Machine-learning estimates, not calculations

[ML-predicted r²SCAN+rVV10] cubic YSb(100)/cubic TiIr3(100): ideal work of separation (W_sep) = 3.07 J/m^2
[ML-predicted r²SCAN+rVV10] orthorhombic Pd7Se4(010)/fcc Ag(111): ideal work of separation (W_sep) = 1.8 J/m^2